Estimates for ideal, clean interfaces

surrogate r²SCAN+rVV10 predicts that a film of β-Co(100) on V8N(100) has a work of separation of 5.99 J/m².

surrogate r²SCAN+rVV10 predicts that Fe(110) in contact with V-terminated V3Si(001) (A15 structure) (remark: this method has passed no lab check, and failed one on pairs that react) has a work of separation of 4.94 J/m².

surrogate r²SCAN+rVV10 gives a film of TbHg(111) on Al(100) a work of separation of 2.15 J/m².

surrogate r²SCAN+rVV10 gives Pm-3m LaSn3(111) on F-43m AlP(111)A (remark: this method failed a lab check: work of separation) a work of separation of 1.38 J/m².

surrogate r²SCAN+rVV10 predicts that a film of ScRh3(111) on LaZn5(0001) has a work of separation of 3.68 J/m².

surrogate r²SCAN+rVV10 gives a film of LaSn3(100) on Pt3Si(110) a work of separation of 2.78 J/m².

surrogate r²SCAN+rVV10 gives Im-3m V(111) on P63mc InN(0001)B (remark: this method failed a lab check: work of separation) a work of separation of 5.44 J/m².

surrogate r²SCAN+rVV10 predicts that a film of RbPrSe2(10-11) on KPrS2(10-14) has a work of separation of 0.37 J/m².

surrogate r²SCAN+rVV10 gives a film of Mo5Si3(110) on Ti3Al(10-10) a work of separation of 4.29 J/m².

surrogate r²SCAN+rVV10 gives P63/mmc VP(10-10) on I4/mcm CoSn2(110) a work of separation of 1.9 J/m².

surrogate r²SCAN+rVV10 predicts that a film of Pt2Si(112) on Cd(0001) has a work of separation of 2.02 J/m².

surrogate r²SCAN+rVV10 predicts that Sr(111) in contact with Ni2B(112) (CuAl2 structure) (remark: this method has passed no lab check, and failed one on pairs that react) has a work of separation of 2.64 J/m².

surrogate r²SCAN+rVV10 predicts that a film of ThTe(110) on AlN(11-20) (remark: this method failed a lab check: work of separation) has a work of separation of 1.23 J/m².

surrogate r²SCAN+rVV10 gives I4/mcm Hf2Si(101) on I4/mcm Co2B(211) a work of separation of 4.19 J/m².

surrogate r²SCAN+rVV10 predicts that a film of Nb4N5(001) on Hf(10-10) has a work of separation of 4.35 J/m².

surrogate r²SCAN+rVV10 predicts that Mg(0001) on MoB(110) (α-MoB structure) (remark: this method has passed no lab check, and failed one on pairs that react) has a work of separation of 2.52 J/m².